Estimated by a model fitted to DFT

## 2H-WS2 (space group P63/mmc), complex of arsenic on the tungsten site and a lithium interstitial
ML-predicted HSE06 results
binding energy, neutral complex from neutral partners: 1.96 eV